Task: estimate the ML-r2SCAN result for the (110) facet of cubic AlO2 [F-43m].
Answer: surface energy σ 0.7 J/m^2

Task: estimate the ML-r2SCAN result for Ga11O15N [P1].
Answer: low-frequency dielectric constant 12

Q: What does ML-r²SCAN+rVV10 give for monoclinic Rb3CeAc2Se6 [C2/m]?
A: The CBM effective mass is 26 m_e.

Q: What does ML-r2SCAN give for tetragonal Sc4FeRu3 [I4/mmm]?
A: The plasma energy is 4.4 eV.

Q: What does ML-r²SCAN and HSE06 give for monoclinic Na2MnF4 [C2/m]?
A: The low-frequency dielectric constant is 7.

Task: estimate the ML-r2SCAN result for Ba on top of Cd2SeTe(001).
Answer: interfacial energy per unit area (γ_int) -4.2 J/m^2

Task: estimate the ML-r²SCAN+rVV10 result for a neutral S vacancy in HfZrHgS4 [I-42m] (S-rich).
Answer: ΔEf 3.4 eV

Task: estimate the ML-r²SCAN+rVV10 with HSE06 band edges result for Au(001) on ScPO4(100) (zircon structure).
Answer: Ec − EF at the interface 2.5 eV

Q: What does ML-r2SCAN give for amorphous Co82Cu8Sb10 (remark: a learned potential made the glass; the modulus is about 15% above a fully relaxed glass's)?
A: The Young's modulus is 127 GPa.

Q: What does ML-HSE06 give for the (100) facet of triclinic Ca2Mg2Si3Ge3O16 [P-1] (from the bulk band edges)?
A: The ionisation energy is 8.9 eV.

Q: What does ML-r²SCAN+rVV10 with HSE06 band edges give for the point defect F(Te) in rhombohedral InGeTe3 [R-3] (remark: further charges may be stable)?
A: The (0/+1) thermodynamic transition level above the valence band edge is 1.0 eV.

Q: What does ML-r²SCAN+rVV10 with HSE06 band edges give for a ScF3(110)/KZnF3(100) junction, lattice match 3?
A: The valence-band edge of ScF3 above that of KZnF3 is -1.8 eV.

Task: estimate the ML-r²SCAN with HSE06's shift result for amorphous 77.3SiO2·22.7Bi2O3 (remark: a learned potential made the glass; this method failed a lab check).
Answer: predicted band gap energy by the Tauc method 4.4 eV

Q: What does ML-r²SCAN+rVV10 give for the (110) facet of tetragonal RbPN2 [I-42d]?
A: The ionisation energy is 4.0 eV.

Q: What does ML-r²SCAN+rVV10 give for the (010) facet of monoclinic LiCuMg2Au(PO4)2(SO4) [C2/c]?
A: The ionisation energy is 6.5 eV.

Q: What does ML-r²SCAN+rVV10 give for rhombohedral RbLaSeS [R3m] (temperature: 300)?
A: The average LTC at 300 K excluding isotope scattering, from r2SCAN Boltzmann transport calculations is 3.1 W m⁻¹ K⁻¹.

Task: estimate the ML-r²SCAN+rVV10 result for a film of P(010) on InAs(110), lattice match 2 (remark: this method failed a lab check).
Answer: work of separation 0.3 J/m^2

Q: What does ML-r2SCAN give for the neutral point defect V(Mg) in monoclinic Mg2Hf5N8 [C2/m] (at the Mg-rich extreme)?
A: The ΔEf is 5.7 eV.

Q: What does ML-HSE06 give for monoclinic BiPSe4 [C2/c]?
A: The high-frequency dielectric constant is 8.

Task: estimate the ML-r²SCAN+rVV10 result for the (511) facet of cubic YN [Fm-3m].
Answer: surface energy σ 1.9 J/m^2

Task: estimate the ML-r2SCAN result for hexagonal CaCo3PtRh6 [P63/mmc].
Answer: E_form -0.1 eV atom⁻¹

Q: What does ML-r2SCAN give for the (010) facet of triclinic Cs2Ba4PdGa4Ge4Si25 [P1]?
A: The surface energy σ is 0.9 J/m^2.

Task: estimate the ML-r2SCAN result for hexagonal ScTi2V9N12 [P-6m2].
Answer: room-temperature resistivity 31 μΩ-cm

Q: What does ML-HSE06 with spin-orbit coupling where it matters, averaged at 300 K, over all directions give for Co2ZnGeN4 [I-42m]?
A: The avg. mh* at the HSE06 level is 1.2 m_e.